Machine-learning estimates for possibly hypothetical materials.

Calculations on Hg$_{8}$H$_{7}$EuO$_{9}$S in P$\bar{1}$ with ML-r²SCAN+rVV10 yield an incompressibility of 29.4 GPa. With ML-DFT (r2SCAN), we obtain for a neutral Sn vacancy in Co$_{21}$Ge$_{2}$Sn$_{6}$ in Fm$\bar{3}$m (Sn-rich) a formation energy E$_{f}$ of 1.28 eV. With ML-DFT (r2SCAN), we obtain for La$_{3}$AgSc$_{3}$ in Imm2 an intraband plasma frequency of 2.08 eV. With ML-DFT (r2SCAN), we obtain for CaZrIr$_{4}$(131) in C2/m a work function of 3.96 eV. With ML-r²SCAN+rVV10, we obtain for thorium oxide in Pmc2$_{1}$ an effective mass (holes) of 1.95 m₀. With ML-DFT (r2SCAN), we obtain for CrPdNiCuO$_{4}$(110) in Cm a γ$_{surf}$ of 1.23 J m⁻². Calculations on Sb$_{2}$O$_{2}$S in R$\bar{3}$m with ML-r²SCAN+rVV10 (remark: without LO-TO splitting) yield a highest Γ-point phonon frequency of 537 cm^-1. Calculations on amorphous Al$_{31.6}$Ba$_{4.3}$Nb$_{3.6}$O$_{60.6}$ with ML-DFT (r2SCAN) (remark: a learned potential made the glass) yield a static dielectric constant of 10.1. With ML-PBE0, we obtain for Lu$_{2}$Ru$_{2}$O$_{7}$ in C2/m an ε(0) of 14.3. Calculations on Na$_{5}$Cd$_{6}$Ni$_{4}$Al$_{5}$S$_{20}$ in Cm with ML-DD-r²SCANH with spin-orbit coupling yield a predicted electronic band gap of 2.59 eV. With ML-r²SCAN+rVV10, we obtain for amorphous Hf46Al29Zr16Nb9 oxide (remark: a learned potential made the glass) an energy of formation of -3.50 eV per atom. With ML-RPBE, we obtain for the (0001) surface of Ce2Nb3Al5C7 in R-3m a RPBE adsorption energy of CO of -0.76 eV.